These calculated values have been blurred a little, so none is exact

[approximate HSE06] rutile GeO2, nearest-neighbor pair of N at an O site and substitutional F on the O sublattice (remark: F_O–N_O(+4) may not be converged): binding energy (positive if they attract) (F_O(+1) + N_O(+3) → F_O–N_O(+4)) = -0.23 eV
[approximate HSE06] α-Al2O3, C_Al-Cl_O pair (remark: C_Al–Cl_O can rearrange into a lower defect): binding energy associated with C_Al(-1) + Cl_O(+1) → C_Al–Cl_O(0) = 2.02 eV
[approximate HSE06] baddeleyite-type HfO2, F replacing an O atom next to Nb on the Hf site: binding energy (positive if they attract) (F_O(+1) + Nb_Hf(+1) → F_O–Nb_Hf(+2)) = -0.4 eV
[approximate HSE06] low quartz (SiO2), V_O-H_i complex: energy released by the reaction v_O(0) + H_i(+1) → v_O–H_i(+1) = 0.91 eV
[approximate HSE06] monoclinic ZrO2 (space group P21/c), N on O's site next to Ti on Zr's site: charge-conserving binding energy for N_O(-1) + Ti_Zr(-1) → N_O–Ti_Zr(-2) = -0.26 eV
[approximate HSE06] zinc-blende GaAs (space group F-43m), Se on the As sublattice adjacent to Se occupying one As site: binding energy (positive if they attract) (Fermi level at the valence band's top) = -0.33 eV
[approximate HSE06] β-Ga2O3, one Fe atom in place of a host Ga atom with one Ca atom in place of a host Ga atom as its nearest neighbour: charge-neutral pair binding energy = 0.83 eV
[approximate HSE06] wurtzite AlN, O at a N site next to substitutional S on the N sublattice: complex binding energy with E_F at the conduction band's bottom = 1.2 eV
[approximate HSE06] bixbyite Sc2O3, complex of F at an O site and a V_Sc vacancy: Fermi-level-dependent binding energy at the conduction band's bottom = 0.84 eV
[approximate HSE06] β-Si3N4, O at an interstitial site immediately neighbouring Al at a site normally held by Si: stabilization energy of the pair in Al_Si(-1) + O_i(0) → Al_Si–O_i(-1) = 0.77 eV
[approximate HSE06] bixbyite In2O3, nearest-neighbor pair of a vacancy on the indium site and substitutional zirconium on the indium sublattice: binding energy for E_F pinned at the conduction band's bottom = 1.32 eV
[approximate HSE06] zinc-blende ZnSe, In_Zn-N_Se complex: binding energy (positive if they attract) (Fermi level at the valence band's top) = 0.28 eV
[approximate HSE06] 4H-SiC, complex of As in place of one Si atom and a vacancy on the C site: binding energy evaluated at the conduction band's bottom = 2.84 eV
[approximate HSE06] HfZrO4 (space group Pc), Al in place of one Hf atom paired with Y replacing a Zr atom, an ordered alloy: energy released by the reaction Al_Hf(-1) + Y_Zr(-1) → Al_Hf–Y_Zr(-2) = 0.28 eV
[approximate HSE06] zinc-blende GaSb, empty Ga lattice site adjacent to the Si-on-Sb substitution (remark: Si_Sb–v_Ga can rearrange into a lower defect): complex binding energy, Si_Sb(-1) + v_Ga(-2) → Si_Sb–v_Ga(-3) = -0.56 eV
[approximate HSE06] wurtzite GaN (space group P63mc), vacancy of N next to interstitial H: charge-neutral pair binding energy = 2.48 eV
[approximate HSE06] sinoite (Si2N2O), O on N's site next to interstitial H: neutral-state association energy = 3.87 eV
[approximate HSE06] zinc-blende CdTe, single P atom replacing Te adjacent to substitutional Ag on the Cd site: binding energy at E_F = mid-gap = -0.53 eV
[approximate HSE06] zinc-blende GaP (space group F-43m), nitrogen at a phosphorus site next to silicon at a gallium site: association energy for N_P(0) + Si_Ga(+1) + 2 e⁻ → N_P–Si_Ga(-1) = 0.87 eV
[approximate HSE06] SiGe, ordered as zinc blende (the real alloy is random), nearest-neighbor pair of an extra, interstitial O atom and a Ge vacancy (remark: v_Ge–O_i can rearrange into a lower defect; v_Ge(0) can rearrange into a lower defect): binding energy with the Fermi level at the valence band's top = 1.96 eV
[approximate HSE06] cubic Y2O3 (space group Ia-3), Si_Y-Zr_Y pair: energy lowering upon pairing, Si_Y(+2) + Zr_Y(+1) → Si_Y–Zr_Y(+3) = -0.47 eV
[approximate HSE06] diamond cubic Si, 1NN complex of a single Pt atom replacing Si with a single Ge atom replacing Si: fixed-charge binding energy for Ge_Si(0) + Pt_Si(+1) → Ge_Si–Pt_Si(+1) = -0.18 eV
[approximate HSE06] hexagonal La2O3 (space group P-3m1), Sr on La's site next to Y on La's site: energy gain upon Sr_La(-1) + Y_La(0) → Sr_La–Y_La(-1) = 0.07 eV
[approximate HSE06] 2H-WSe2 (space group P63/mmc), Mo on W's site next to O on Se's site: neutral-state association energy = 0.14 eV
[approximate HSE06] rock-salt MgO, Ti on Mg's site next to a vacancy of Mg: binding energy when E_F lies at the conduction band's bottom = 0.2 eV
[approximate HSE06] InGaZnO4 (space group P2/m), one Li atom in place of a host Zn atom with Sn occupying one In site as its nearest neighbour, an ordered alloy: charge-neutral pair binding energy = 3.28 eV